A fitted model's guesses

Within ML-r2SCAN+rVV10, glassy Sr–Y–O (38.7 at.% Sr, 9.1 at.% Y and 52.3 at.% O) (remark: a learned potential made the glass) is found to have a Young's modulus (Y) of 58 GPa.
glassy HfAsSe (atomic ratio Hf:As:Se = 15:21:64) was studied in ML-r2SCAN+rVV10 (remark: a learned potential made the glass), where its Young's modulus (Y) equals 22.1 GPa.
glassy Si–B–O–N (34.8 at.% Si, 2.6 at.% B, 40.7 at.% O and 21.9 at.% N) was studied in ML-r2SCAN+rVV10 (remark: a learned potential made the glass), where its Young's modulus (Y) equals 119 GPa.
glassy Ga₂₁.₂In₁₅.₉Zn₃.₇O₅₉.₃ was studied in ML-r2SCAN+rVV10 (remark: a learned potential made the glass), where its Young's modulus (Y) equals 110 GPa.